| Compound | Symmetry | Case | Method | Remark | Result |
|---|---|---|---|---|---|
| germanium-tellurium-sulfur glass (13 at.% Ge, 39 at.% Te and 48 at.% S) | - | - | ML-r2SCAN+rVV10 | a learned potential made the glass | energy of formation from the elements -0.03 eV/atom |
| ordered Ge₀.₇₅Si₀.₂₅O₂(20-21) | P3₂21, no. 154 | from the bulk band edges | ML-HSE | - | VBM depth below vacuum 10.02 eV |
| SrSb₄O₁₁ | P6₃22, no. 182 | - | ML-r²SCAN | - | average linear thermal expansion coefficient at 300 K 3.8 ppm/°C |
| KSr(SiO₃)F | P-6m2, no. 187 | - | ML-HSE | - | optical dielectric constant 2.40 |
| CaZr0.5Sn0.5O3/NaSbO3 on KTaO3(001) | - | - | an ML model of a dielectric-dependent hybrid with spin–orbit coupling | this method failed a lab check | valence band offset of CaZr₀.₅Sn₀.₅O₃ with respect to NaSbO₃ -0.02 eV |
| Ga₂₃.₃Al₂₀.₆O₃₆.₄N₁₉.₆ glass | - | - | ML-r2SCAN+rVV10 | a learned potential made the glass | modulus of elasticity 151 GPa |
| AlGaAs2 | P-4m2 | Ge on Ga's site | ML-r2SCAN with HSE06 band edges | further charges may be stable | (0/+) thermodynamic transition level above the valence band edge 1.70 eV |
| Rb₂ZnGeSe₄ | I-42m, no. 121 | one rubidium and one zinc atom with their lattice sites swapped, charge: 0 | ML-r2SCAN+rVV10 | - | site-exchange energy for two neighboring atoms 3.15 eV |
| ScP in contact with InAlAs₂(001) | - | - | ML-r2SCAN with HSE06 band edges | this method failed a lab check | Schottky barrier to the conduction band 0.62 eV |
| Ir | I4/mmm, no. 139 | dilute limit of In doping | ML-r²SCAN | - | solution energy E_sol (elemental solute reference) 0.64 eV |
| Ca₃AlP₃ | Pnma, no. 62 | Li substitutional on Ca | ML-r2SCAN with HSE06 band edges | further charges may be stable | (-/0) thermodynamic transition level above the valence band edge 0.16 eV |
| monolayer SnSe on TiSe2 | - | - | ML-r2SCAN+rVV10 | - | W_ad (unrelaxed) 0.38 J/m² |
| ZnNiTeO₆(20-21) | P-31c, no. 163 | from the bulk band edges | ML-HSE | - | VBM depth below vacuum 8.86 eV |
| Co3NiN | Pm-3m | - | ML-r²SCAN | - | modulus of rigidity 94 GPa |
| Na₂KBe₂H₇(100) | P-42₁m, no. 113 | from the bulk band edges | ML-r²SCAN | - | VBM depth below vacuum 5.53 eV |
| Pt₄Cu₂SnH₃ | P4/mmm, no. 123 | - | ML-r2SCAN+rVV10 | - | modulus of rigidity 48.4 GPa |
| SrNd₂BeO₅ | Pna2₁, no. 33 | - | ML-r²SCAN | without LO-TO splitting | highest Γ-point phonon frequency 809 1/cm |
| NaAgO₂ | C2/m, no. 12 | Ge substitutional on Na, growth conditions giving the lowest defect formation energy | ML-r2SCAN with HSE06 band edges | further charges may be stable | midgap formation energy 2.75 eV |
| two-layer NiSe₂Br₂ | - | - | ML-r2SCAN+rVV10 | this method failed a lab check | interfacial work of separation 0.258 J/m² |
| Li₂ZnSiS₄(010) | Pc, no. 7 | from the bulk band edges | ML-HSE | - | VBM depth below vacuum 7.04 eV |
| YSnSe₃(001) | Imm2, no. 44 | - | ML-r²SCAN | - | work function Φ 5.40 eV |
| Sr₂SiO₄(11-2) | P2₁/m, no. 11 | from the bulk band edges | ML-HSE | - | VBM depth below vacuum 6.27 eV |
| RaHf4 | I4/mmm | neutral Ra vacancy, Ra-rich | ML-r²SCAN | - | formation enthalpy 1.58 eV |
| C₁₈H₁₂O₁₄Lu₂ | P-1, no. 2 | - | ML-r2SCAN+rVV10 | - | CBM effective mass 6.3 m_0 |